## Hg5W18O54 in P-62m
ML-DFT (r2SCAN) results
estimated Eg: 0.00 eV

## cubic K3AsSe3 in P213
ML-r2SCAN+rVV10 results
remark: without LO-TO splitting
highest phonon wavenumber at q = 0 (without LO–TO splitting): 249 1/cm

## trigonal Ni2Zn2Ge in P-3m1
ML-DFT (r2SCAN) results
bulk modulus K: 143 GPa

## LaPd6Bi in P4/mmm
ML-DFT (r2SCAN) results
ΔEf: -0.51 eV atom⁻¹

## amorphous Sn28Zn26As24Ga22 oxide
ML-DFT (r2SCAN) results
remark: a learned potential made the glass
static k value: 12.2

## β-Al1.25In0.5Ga0.25O3/β-(Al0.75In0.25)2O3 heterojunction, (001) orientation, at the in-plane lattice constant of β-Ga2O3
an ML model of a dielectric-dependent hybrid with spin–orbit coupling results
remark: this method failed a lab check
CBO (β-Al1.5In0.5O3 relative to β-Al1.25In0.5Ga0.25O3): 0.37 eV

## (0 1 0)-oriented orthorhombic MnCoGe surface
an ML model of the study of adsorption in HSE06 (starting from r2SCAN's structures) results
hydrogen adsorption energy calculated with the HSE06 hybrid functional: -0.71 eV

## amorphous N2O5 on Si3Ge
ML-r2SCAN with hybrid band edges results
remark: a learned potential made the glass; this method failed a lab check
electron barrier height: 2.08 eV

## NbBrCl3 in C2/m
ML-r2SCAN+rVV10 results
effective mass of electrons: 2.9 m0

## amorphous Hf0.6Al0.4O1.8 on InGaP2
ML-r2SCAN with hybrid band edges results
remark: a learned potential made the glass; this method failed a lab check
electron barrier height: 2.24 eV

## Li3HoP2 in P-3m1, P vacancy
ML-r2SCAN with HSE06 band edges results
remark: further charges may be stable; 4f levels left out
(+1/0) charge transition level above the VBM: 0.59 eV

## Ba0.5Pb0.5HfO3/Y0.5Bi0.5Al0.25Sc0.75O3 on KTaO3(001)
an ML model of a dielectric-dependent hybrid with spin–orbit coupling results
remark: this method failed a lab check
CBO (Y0.5Bi0.5Al0.25Sc0.75O3 relative to Ba0.5Pb0.5HfO3): 0.74 eV

## tetragonal Nb4Co5Bi5 in I-4
ML-DFT (r2SCAN) results
effective mass of electrons: 1.77 m0

## YNi/ZnTe(110)
ML-DFT (r2SCAN) results
γ_int: -0.81 J/m^2

## Th3C2S3 in Imm2, (010) surface
ML-BEEF-vdW, on RPBE's structures results
O adsorption energy (BEEF-vdW): -1.04 eV

## amorphous MgO on 1L-WS2
ML-r2SCAN with hybrid band edges results
remark: a learned potential made the glass; this method failed a lab check
electron barrier height: 2.62 eV